# Estimates from a network trained on simulations for real and hypothetical materials (not first-principles results)

Q: What does ML-r2SCAN+rVV10 give for Cu(111) on ThO2(110) (fluorite structure) (remark: this method failed a lab check)?
A: The work of separation W_sep is 0.9 J/m2.

Task: estimate the ML-r2SCAN+rVV10 with HSE06 band edges result for cubic BaS(100) deposited on hexagonal CrSi2(10-10).
Answer: valence band offset E_v(BaS) − E_v(CrSi2) -2.2 eV

Task: estimate the ML-r²SCAN result for AgVMoTeO8 (Cc).
Answer: shear modulus G 23 GPa

Q: What does ML-r²SCAN give for Hf8Nd5N10 (#166)?
A: The bulk modulus B_0 is 182 GPa.

Task: estimate the ML-r2SCAN+rVV10 result for O4H4B2N20 (#63).
Answer: hole effective mass m_h* 8 mₑ

Q: What does ML-r²SCAN give for KSbO5H4 (#143)?
A: The hole effective mass m_h* is 15 mₑ.

Q: What does ML-r²SCAN give for Ta2Mo6CN8 (Amm2)?
A: The bulk modulus B_0 is 353 GPa.

Q: What does ML-r2SCAN+rVV10 give for a-Si0.85Y0.15O0.662N0.842 (remark: a learned potential made the glass)?
A: The density is 3.2 g/cm3.

Task: estimate the ML-HSE06 with spin–orbit coupling result for the AlAs/Al0.4375Ga0.5625As0.4375P0.5Sb0.0625 heterojunction on a (110) GaAs substrate (remark: this method failed a lab check).
Answer: valence band offset E_v(AlAs) − E_v(Al0.4375Ga0.5625As0.4375P0.5Sb0.0625) -0.3 eV

Q: What does ML-PBEsol give for Ni12AlSi3 (#229)?
A: The bulk modulus B_0 is 234 GPa.

Task: estimate the ML-r2SCAN+rVV10 with HSE06 band edges result for Ag(001) on a spinel-structured ZnAl2O4(001) substrate.
Answer: φ_Bn 2.3 eV

Q: What does ML-r2SCAN+rVV10 with HSE06 band edges give for the cubic CoSi(100)/orthorhombic KO(111) contact (remark: this method failed a lab check)?
A: The φ_Bn is 3.1 eV.

Q: What does ML-HSE06 with spin–orbit coupling give for AlP/In0.25Al0.75As0.4375Sb0.5625 on GaAs(001) (remark: this method failed a lab check)?
A: The valence band offset E_v(AlP) − E_v(In0.25Al0.75As0.4375Sb0.5625) is -1.4 eV.

Q: What does ML-r²SCAN give for Ba in Cu at 700 K?
A: The free energy change per solute atom on segregation from the bulk to grain boundaries is -2.3 eV.

Q: What does ML-r²SCAN give for In2Pt3 (#194)?
A: The bulk resistivity at room temperature is 12 μΩ-cm.

Q: What does ML-r2SCAN+rVV10 give for Bi3La2K2SbSe10 (#174) (temp. 300 K)?
A: The isotopically pure lattice thermal conductivity is 0.7 W m⁻¹ K⁻¹.